Estimated by a model fitted to DFT

- A-type La2O3, C_O-Zn_La complex: ML-HSE06 (remark: shallow levels aren't counted) +3/+1 level relative to the VBM 3.17 eV
- polar orthorhombic HfO2 in Pca21, single O vacancy and As occupying one O site on neighbouring sites: surrogate HSE06 (remark: shallow levels aren't counted) +3/+1 ionization level above the VBM 2.14 eV
- YF3 in Pnma, Be migration by the interstitial mechanism, orthorhombic, charge +2: ML-predicted r2SCAN migration barrier 1.08 eV
- 4H-SiC, single Ti atom replacing Si adjacent to Ag at a site normally held by C: ML-HSE06 (remark: shallow levels aren't counted) transition level below conduction band (0/-1) 1.79 eV